crystal & symmetry & system & method & remark & result \\
\hline
Fe3Pd8 & P3121 & - & ML-r²SCAN+rVV10 & - & predicted E$_g$ 0.00 eV \\
MoSbI & P6$_3$mc & - & ML-r²SCAN+rVV10 & - & predicted E$_g$ 0.91 eV \\
AgSi2As & P4mm & (001) surface & ML-r2SCAN & - & E$_{ads}$ of CO (r2SCAN) -0.42 eV \\
Mg$_4$Hf$_{11}$N$_{16}$ & I4/mmm & (001) surface plane & ML-RPBE & - & N adsorption energy (RPBE) 0.78 eV \\
a-Te$_{0.59}$S$_{0.33}$Si$_{0.08}$ & - & - & ML-r²SCAN with HSE06's shift & a learned potential made the glass; this method failed a lab check & predicted optical gap E$_{opt}$ from Tauc extrapolation 0.67 eV \\
In$_{0.625}$Ga$_{0.375}$As$_{0.6875}$P$_{0.3125}$/InAs$_{0.1875}$P$_{0.8125}$ heterojunction on InP(001) & - & - & ML-HSE06 + SOC & this method failed a lab check & valence band offset ΔE$_v$ (positive if lower in InAs$_{0.1875}$P$_{0.8125}$) 0.22 eV \\
a-Te$_{0.64}$As$_{0.19}$Si$_{0.17}$ & - & - & an ML model of a learned potential & - & ρ 4.84 g/cm³ \\
Ca$_3$Al$_3$SbSi$_2$O$_{14}$ & P321 & interstitial cadmium (Cd$_{i}$) & an ML model of the study of a defect (r²SCAN, against HSE06's band edges, with one trapped carrier's self-interaction removed) & further charges may be stable & defect formation energy for a midgap Fermi level, minimized over the allowed atomic chemical potentials 2.81 eV \\
LaSc$_2$In$_3$Te$_2$Pd$_7$ & P4mm & - & ML-r2SCAN & - & intraband plasma frequency 3.62 eV \\
a-Al$_{0.42}$Y$_{0.36}$Si$_{0.16}$Ti$_{0.06}$O$_{1.61}$ & - & - & ML-HSE06 & a learned potential made the glass & predicted bandgap energy with band tails included 4.82 eV \\
amorphous Se39Sn26Sb20Zn15 oxide & - & - & ML-r2SCAN & a learned potential made the glass & low-frequency dielectric constant 11.8 \\
Ga (010)–single-layer PbI$_2$ interface & - & - & ML-r²SCAN+rVV10 with HSE06 band edges & this method failed a lab check & Schottky barrier Φ$_n$ -0.01 eV \\
hexagonal NbSe$_2$ (0001) on a cubic RbI (100) substrate & - & - & ML-r²SCAN+rVV10 with HSE06 band edges & this method failed a lab check & Schottky barrier Φ$_n$ 3.97 eV \\
Mo$_3$Mn & P4/nmm & (203) surface plane & ML-r2SCAN & - & workfunction 4.11 eV \\
IrPt$_2$ & Cm & - & ML-r2SCAN & - & intraband plasma frequency 6.28 eV \\
BaBe$_4$Ge$_4$Pb$_3$O$_{16}$ & P2 & - & ML-r2SCAN & - & electronic contribution to the dielectric constant 3.74 \\